Tm2HfS5 (Pnma) / ML-r²SCAN+rVV10 / ΔE_f: -2.2 eV atom⁻¹
LaRhAl2O6 (R-3) / ML-r2SCAN / hole effective mass m_h*: 4 m₀
Li2Ti3Fe7O2 (Pmma), (001) surface / an ML model of the study of adsorption in HSE06 (starting from r²SCAN's structures) / ΔE_ads(OH) at the HSE06 level: -0.8 eV
Fe2Y4O9 (P21/c) / ML-PBE0 / estimated band-gap energy: 4.9 eV